According to ML-r2SCAN+rVV10, a Cu(110) contact to 1L-WSi₂N₄ has an unrelaxed work of adhesion of 0.50 J/m^2.